{"compound": "Ca2CrSiO7·3H2O", "space_group": "R3, No. 146", "method": "ML-r2SCAN+rVV10", "bulk elastic modulus [GPa]": 64}
{"compound": "Sn–BP(001) interface", "method": "ML-r2SCAN", "γ_int [J/m²]": 0.88}
{"compound": "Sm3Cr4Bi9Mo2O36", "space_group": "P4/n, No. 85", "method": "ML-HSE06", "electronic dielectric constant": 5.16}
{"compound": "NiAl2O4", "space_group": "I4_1/amd, No. 141", "method": "ML-r2SCAN+U and HSE06", "static εr": 9.5}
{"compound": "PuRh3", "space_group": "Pm-3m, No. 221", "method": "ML-PBEsol", "electron-phonon resistivity at 300 K [μΩ-cm]": 18.6}
{"compound": "Cu3AgP8", "space_group": "P2_1, No. 4", "system": "Mg-for-Cu substitution (MgCu)", "method": "ML-r2SCAN with HSE06 band edges", "remark": "further charges may be stable", "ε(0/+1) − Ev [eV]": 1.44}
{"compound": "Ca2ZnCu2F12", "space_group": "Cmc2_1, No. 36", "method": "ML-r2SCAN", "bulk elastic modulus [GPa]": 64}
{"compound": "BaCo4GeO8", "space_group": "C2/m", "method": "ML-r2SCAN+U", "bulk elastic modulus [GPa]": 136}
{"compound": "SrSiO3", "space_group": "C2/c, No. 15", "system": "Li-for-Sr substitution (LiSr), at the defect's most favorable μ limit", "method": "ML-r2SCAN with HSE06 band edges", "remark": "further charges may be stable", "defect formation enthalpy with the Fermi energy at midgap [eV]": 0.90}
{"compound": "Y4Se3", "space_group": "R-3m", "system": "(01-18) surface", "method": "ML-r2SCAN+rVV10", "surface formation energy [J/m²]": 0.84}
{"compound": "BaLa2S2(112)", "space_group": "I4/mmm, No. 139", "method": "ML-r2SCAN", "surface formation energy [J/m²]": 0.55}
{"compound": "YB12–InAs(110) interface", "method": "ML-r2SCAN with HSE06 band edges", "remark": "this method failed a lab check", "electron barrier height [eV]": -0.58}
{"compound": "CaZr3Co24Ge24", "space_group": "Pccm, No. 49", "method": "ML-r2SCAN", "free-carrier plasma frequency [eV]": 2.18}
{"compound": "LaYC", "space_group": "C2/m, No. 12", "method": "ML-LDA", "modulus of rigidity (G) [GPa]": 22.9}
{"compound": "Ga2AsP(100) [zincblende (110)]/MgSb2O6(001) interface", "method": "ML-r2SCAN+rVV10", "remark": "this method failed a lab check", "interfacial work of separation [J/m²]": 1.77}
{"compound": "YPtSb", "space_group": "F-43m", "system": "La on Sb's site", "method": "ML-HSE06", "remark": "further charges may be stable", "ε(-1/0) − Ev [eV]": 0.12}
{"compound": "bcc Cr", "system": "dilute-limit Cu incorporation", "method": "ML-r2SCAN", "enthalpy of solution from the pure element [eV]": 0.90}
{"compound": "Ta7FeTe7Se6", "space_group": "R3m", "method": "ML-HSE06", "predicted energy band gap [eV]": 0.00}
{"compound": "amorphous Ga49In48Zn3 oxide", "method": "ML-r2SCAN+rVV10", "remark": "a learned potential made the glass", "Young's modulus of elasticity [GPa]": 112}
{"compound": "ScPd4", "space_group": "I4/m", "method": "ML-PBEsol + SOC", "electron-phonon resistivity at 300 K [μΩ-cm]": 15.2}
{"compound": "AcPd2Sn(001)", "space_group": "Pmma, No. 51", "method": "ML-RPBE", "CH3 adsorption energy using the revised PBE functional of Hammer, Hansen and Nørskov [eV]": 0.96}
{"compound": "HfMo2O8", "space_group": "C2/c, No. 15", "system": "C-for-O substitution (CO)", "method": "ML-HSE06", "remark": "further charges may be stable", "ε(0/+1) − Ev [eV]": 3.36}
{"compound": "NiAl(110)/BiOF(001) interface", "method": "ML-r2SCAN+rVV10", "remark": "this method failed a lab check", "interfacial work of separation [J/m²]": 0.66}
{"compound": "Cu2Ir2In3", "space_group": "C2/m, No. 12", "method": "ML-r2SCAN", "free-carrier plasma frequency [eV]": 4.96}
{"compound": "Mn(OH)2 bilayer", "method": "ML-r2SCAN+rVV10", "remark": "this method failed a lab check", "work of adhesion [J/m²]": 0.568}
{"compound": "Ba2HfS4(001) deposited on MgAs4(101)", "method": "ML-r2SCAN+rVV10 with HSE06 band edges", "valence-band edge of Ba2HfS4 above that of MgAs4 [eV]": -1.24}
{"compound": "YCo2Si4", "space_group": "Pnma", "system": "(121) surface", "method": "ML-RPBE", "RPBE ΔE_ads(*H) [eV]": -0.44}
{"compound": "PbSnO3/Sr0.5Ca0.5Hf0.75Sn0.25O3 heterojunction, pseudomorphic on K0.5Ag0.5TaO3(001)", "method": "an ML model of a dielectric-dependent hybrid + SOC", "remark": "this method failed a lab check", "conduction-band edge of Sr0.5Ca0.5Hf0.75Sn0.25O3 above that of PbSnO3 [eV]": 2.60}
{"compound": "MgB2(0001)/Co2Al9(001) interface", "method": "ML-r2SCAN+rVV10", "remark": "this method failed a lab check", "interfacial work of separation [J/m²]": 4.70}
{"compound": "LaUO4", "space_group": "I41/amd", "method": "ML-r2SCAN", "static εr": 24.4}
{"compound": "AlxGa1−xP (x = 0.5625)/InxAl1−xP (x = 0.1875) heterojunction, pseudomorphic on GaAs(110)", "method": "ML-HSE06 + SOC", "remark": "this method failed a lab check", "conduction-band edge of In0.1875Al0.8125P above that of Al0.5625Ga0.4375P [eV]": -0.05}
{"compound": "Pt3CuB", "space_group": "R-3m, No. 166", "method": "ML-r2SCAN", "E_f [eV/atom]": -0.20}